# Learned estimates of DFT results for real and hypothetical materials (not calculations)

| formula | method | remark | Ec − EF at the interface [eV] |
|---|---|---|---|
| tetragonal TiAl3(112)/tetragonal Cu2WS4(001) | ML-r²SCAN+rVV10 with HSE06 band edges | this method failed a lab check | 0.7 |
| hexagonal Cr2AlC(0001)/cubic NbRuSb(110) | ML-r²SCAN+rVV10 with HSE06 band edges | this method failed a lab check | 0.3 |
| β-DyH2(111)/cubic AlAs(110) | ML-r²SCAN+rVV10 with HSE06 band edges | this method failed a lab check; 4f levels left out | 0.6 |
| hexagonal Ho(10-10)/tetragonal K2HgO2(101) | ML-r²SCAN+rVV10 with HSE06 band edges | this method failed a lab check; 4f levels left out | 0.4 |
| body-centered cubic Li(110)/TiO2(110) [P4_2/mnm] | ML-r²SCAN+rVV10 with HSE06 band edges | this method failed a lab check | 0.4 |
| orthorhombic NbB(010)/tetragonal BaWO4(001) | ML-r²SCAN+rVV10 with HSE06 band edges | this method failed a lab check | 1.2 |
| tetragonal TiAl(110)/cubic Ge(100) | ML-r²SCAN+rVV10 with HSE06 band edges | this method failed a lab check | 0.6 |
| P6/mmm YSi2(10-11) on F-43m BAs(111)A, fit 3 | ML-r²SCAN+rVV10 with HSE06 band edges | this method failed a lab check | 1.3 |